Rough figures, taken from calculations and perturbed at random.

System: substitutional Ge on the Ga or In site at the In0.5Ga0.5P/GaAs(001) heterointerface (at a coverage of 0.78 × 10¹⁴ atoms cm⁻²); functional: approximate r2SCAN; interface segregation energy with respect to a bulk-like site in GaAs: about -0.1 eV.
Checked the approximate HSE06 interfacial segregation energy (Si bulk reference) for Ga replacing Ge or Si at the interface between Si0.5Ge0.5 and the Si(111) substrate (at a coverage of 1.95 × 10¹⁴ atoms cm⁻²) (remark: the alloy is an ordered stand-in) and got -0.4 eV.
The value we adopt for the approximate r2SCAN interface segregation energy with respect to a bulk-like site in Si0.5Ge0.5 of Mg replacing Ge or Si at the interface between Si0.5Ge0.5 and the Si(001) substrate (at a coverage of 0.84 × 10¹⁴ atoms cm⁻²) (remark: the alloy is an ordered stand-in) is 0.09 eV.
Question: For the fluorine interstitial at the interface between Al0.25Ga0.75N and the GaN(0001) substrate (at a coverage of 0.95 × 10¹⁴ atoms cm⁻²), what is the interface segregation energy with respect to a bulk-like site in GaN in approximate r2SCAN? Answer: -0.1 eV.
We report the approximate HSE06 interface segregation energy with respect to a bulk-like site in Si0.75Ge0.25 for Te_Ge or Te_Si at the interface between Si and the Si0.75Ge0.25(001) substrate (at a coverage of 1.66 × 10¹⁴ atoms cm⁻²) (remark: the alloy is an ordered stand-in) as about -0.08 eV.
For the interface segregation energy with respect to a bulk-like site in In0.25Ga0.75N of In0.25Ga0.75N on (0001) GaN with Se substitution for N at the interface (at a coverage of 0.95 × 10¹⁴ atoms cm⁻²), approximate r2SCAN yields about -0.16 eV.
With exchange and correlation described by approximate r2SCAN, the interface segregation energy with respect to a bulk-like site in Si0.75Ge0.25 for In replacing Ge or Si at the interface between Si0.75Ge0.25 and the Si(001) substrate (at a coverage of 1.69 × 10¹⁴ atoms cm⁻²) (remark: the alloy is an ordered stand-in) is 0.1 eV.
The interface segregation energy with respect to a bulk-like site in In0.5Ga0.5P that approximate HSE06 assigns to the copper interstitial at the interface between In0.5Ga0.5P and the GaAs(001) substrate (at a coverage of 1.56 × 10¹⁴ atoms cm⁻²) is about 0.17 eV.
Applied to Na_i at the Si0.75Ge0.25/Si(110) heterointerface (at a coverage of 1.19 × 10¹⁴ atoms cm⁻²) (remark: the alloy is an ordered stand-in), approximate r2SCAN gives the interfacial segregation energy (Si bulk reference) as about -0.1 eV.
The approximate r2SCAN prediction for the interfacial segregation energy (Si bulk reference) of Pb replacing Ge or Si at the interface between Si0.75Ge0.25 and the Si(001) substrate (at a coverage of 0.84 × 10¹⁴ atoms cm⁻²) (remark: the alloy is an ordered stand-in) is about 0.02 eV.
Modelling O_i at the GaAs/Ge(001) heterointerface (at a coverage of 0.78 × 10¹⁴ atoms cm⁻²) (remark: a nearly equal site gives another shift) with approximate r2SCAN, one finds that the interfacial segregation energy (Ge bulk reference) is -0.04 eV.
System: As substituting for Ge or Si at the interface of Ge grown on Si0.25Ge0.75(001) (at a coverage of 1.59 × 10¹⁴ atoms cm⁻²) (remark: the alloy is an ordered stand-in); functional: approximate r2SCAN; interfacial segregation energy (Ge bulk reference): -0.06 eV.
Modelling Zn replacing Ge or Si at the interface between Si0.5Ge0.5 and the Si(111) substrate (at a coverage of 1.95 × 10¹⁴ atoms cm⁻²) (remark: the alloy is an ordered stand-in) with approximate HSE06, one finds that the interfacial segregation energy (Si bulk reference) is about -0.5 eV.
Our approximate HSE06 estimate of the interface segregation energy with respect to a bulk-like site in Si0.5Ge0.5 for Te replacing Ge or Si at the interface between Si0.5Ge0.5 and the Si(001) substrate (at a coverage of 1.69 × 10¹⁴ atoms cm⁻²) (remark: the alloy is an ordered stand-in) is -0.1 eV.
